Estimates, from a fitted model

The room-temperature ML-estimated volume per atom of Li2PuCl4N2 is 20.5 Å³.
The room-temperature ML-estimated volume per atom of Li0.8Cs0.2Np2F9 is 14.32 Å³.